Surrogate-model predictions

Task: estimate the surrogate r2SCAN result for vacancy-assisted Br on Si sites (with V_Si) with charge -1 in Si (diamond-cubic).
Answer: rate-limiting migration barrier 1.67 eV

Q: What does ML-estimated HSE06 give for Zn occupying one O site immediately neighbouring the O-on-Zn substitution in wurtzite ZnO (remark: shallow levels aren't counted)?
A: The transition level above valence band (+2/+1) is 1.65 eV.